Surrogate-model predictions

- P63/mcm Hf5Ge3(0001) on Fm-3m CeO2(111): ML-estimated r²SCAN+rVV10 (remark: this method failed a lab check: work of separation) work of separation 2.73 J m⁻²
- TaB2(10-12) on a NdTe(100) substrate: ML-estimated r²SCAN+rVV10 work of separation 2.17 J m⁻²
- ZrB12(111) on a TiO2(101) [I4_1/amd] substrate: ML-estimated r²SCAN+rVV10 (remark: this method failed a lab check: work of separation) work of separation 1.64 J m⁻²
- HfB2(0001) on a ZnCN2(110) substrate: ML-estimated r²SCAN+rVV10 (remark: this method failed a lab check: work of separation) work of separation 2.15 J m⁻²
- R-3c PrAlO3(11-20) on R-3c LaAlO3(10-14): ML-estimated r²SCAN+rVV10 work of separation 3.69 J m⁻²
- AuZn(111) on a CaCN2(01-12) substrate: ML-estimated r²SCAN+rVV10 (remark: this method failed a lab check: work of separation) work of separation 0.89 J m⁻²
- RhTe(10-10) on a LaCuOSe(100) substrate: ML-estimated r²SCAN+rVV10 (remark: this method failed a lab check: work of separation) work of separation 0.6 J m⁻²
- PdHg(110) on a HfSi2(021) substrate: ML-estimated r²SCAN+rVV10 work of separation 2.14 J m⁻²
- ScSb(100) on a BaB2Se6(001) substrate: ML-estimated r²SCAN+rVV10 (remark: this method failed a lab check: work of separation) work of separation 0.28 J m⁻²
- Pt(001)/TiSi(210) stack: ML-estimated r²SCAN+rVV10 (remark: this method has passed no lab check, and failed one on pairs that react) work of separation 4.73 J m⁻²
- VTc(100) on a KF(100) substrate: ML-estimated r²SCAN+rVV10 (remark: this method failed a lab check: work of separation) work of separation 0.48 J m⁻²
- Fm-3m ThSe(100) on P63/mmc Hf(10-11): ML-estimated r²SCAN+rVV10 work of separation 2.14 J m⁻²
- Pnma PdSi(101) on R-3m RbSmSe2(10-11): ML-estimated r²SCAN+rVV10 (remark: this method failed a lab check: work of separation) work of separation 0.61 J m⁻²
- TaB2(0001) on an Y2C(10-14) substrate: ML-estimated r²SCAN+rVV10 work of separation 3.09 J m⁻²
- LaPd3(100) on a MoN(10-10) substrate: ML-estimated r²SCAN+rVV10 work of separation 3.07 J m⁻²
- I4/mmm In(110) on R-3m RbHoO2(10-11): ML-estimated r²SCAN+rVV10 (remark: this method failed a lab check: work of separation) work of separation 0.51 J m⁻²
- Ba3SnO(111) on a LuTaO4(010) substrate: ML-estimated r²SCAN+rVV10 (remark: this method failed a lab check: work of separation) work of separation 1.05 J m⁻²
- GaF3(01-12) on a ScTaO4(010) substrate: ML-estimated r²SCAN+rVV10 work of separation 0.98 J m⁻²
- BaPd(010) on a TaNi3(010) substrate: ML-estimated r²SCAN+rVV10 work of separation 2.42 J m⁻²
- Pm-3m MgPd(100) on Fm-3m ThP(100): ML-estimated r²SCAN+rVV10 work of separation 2.5 J m⁻²
- VB2(10-12) on a Ga(111) substrate: ML-estimated r²SCAN+rVV10 work of separation 2.97 J m⁻²
- Cmmm Ta5B6(010) on P-3m1 SnS2(0001): ML-estimated r²SCAN+rVV10 (remark: this method failed a lab check: work of separation) work of separation 1.97 J m⁻²
- I41/amd TaBO4(100) on Pnma SrH2(011): ML-estimated r²SCAN+rVV10 work of separation 1.56 J m⁻²
- NiSb2(010) on a BaNb2O6(010) substrate: ML-estimated r²SCAN+rVV10 (remark: this method failed a lab check: work of separation) work of separation 0.59 J m⁻²
- ThRh3(100) on a MnPt(001) substrate: ML-estimated r²SCAN+rVV10 work of separation 5.98 J m⁻²
- P4/mmm NbIr(100) on Fd-3m SrPd2(111): ML-estimated r²SCAN+rVV10 work of separation 2.64 J m⁻²
- Fd-3m La2Hf2O7(110) on Fm-3m Mg2Si(110): ML-estimated r²SCAN+rVV10 work of separation 0.84 J m⁻²
- Be(0001)/CaZrO3(001) stack: ML-estimated r²SCAN+rVV10 (remark: this method failed a lab check: a work of adhesion's change between two substrates) work of separation 1.24 J m⁻²
- Cd(10-10) on a BaCl2(001) substrate: ML-estimated r²SCAN+rVV10 (remark: this method failed a lab check: work of separation) work of separation 0.36 J m⁻²
- P-3m1 Mg3Nb6O11(10-10) on R-3m LaCuO2(01-12): ML-estimated r²SCAN+rVV10 work of separation 1.89 J m⁻²
- YbHg(111) on a MgV2O6(001) substrate: ML-estimated r²SCAN+rVV10 (remark: this method failed a lab check: work of separation) work of separation 2.05 J m⁻²
- P63/mmc Cd(0001) on I4/mmm Gd2BiO2(101): ML-estimated r²SCAN+rVV10 work of separation 0.61 J m⁻²